Sr3W2Se9 (space group P63/mmc), at 300 K / ML-DFT (r2SCAN) / lattice thermal diffusivity: 0.37 mm²/s
ZrC₇O₁₆ (space group P1̄), temp. 300 K / ML-DFT (r2SCAN) / lattice thermal diffusivity: 0.7 mm²/s
BaSr5TePdO7 (space group R-3c), at 300 K / ML-DFT (r2SCAN) / lattice thermal diffusivity: 1.4 mm²/s
Mn₂La₂O₇ (space group Fd3̄m), temp. 300 K / ML-r2SCAN+U / lattice thermal diffusivity: 1.7 mm²/s
SnAgLa₃Se₇ (space group P6₃), temp. 300 K / ML-r2SCAN+rVV10 / lattice thermal diffusivity: 0.8 mm²/s
Cr₄YCuS₈ (space group F4̄3m), temp. 300 K / ML-DFT (r2SCAN) / lattice thermal diffusivity: 3.1 mm²/s
SnMnLi₂S₄ (space group Pc), temp. 300 K / ML-DFT (r2SCAN) / lattice thermal diffusivity: 4 mm²/s
RbSm3GeS7 (space group I4mm), at 300 K / ML-DFT (r2SCAN) / lattice thermal diffusivity: 0.9 mm²/s